Ca₂PtGe₂ (calcium platinum germanide) (P4/mbm, No. 127) | ML-r2SCAN meta-GGA | estimated energy band gap 0.0 eV
amorphous Ge–Te–Se (51 at.% Ge, 23 at.% Te and 26 at.% Se) | ML-r2SCAN meta-GGA (remark: a learned potential made the glass) | dielectric constant κ (static) 26
Co₃Sn₂Au₉O₁₆ (cobalt tin gold oxide) (P1̄, No. 2) | ML-r2SCAN meta-GGA | shear modulus 38 GPa
ordered CsGe₀.₅Si₀.₅ (C2/c, No. 15) | ML-r2SCAN+rVV10 | shear modulus 6 GPa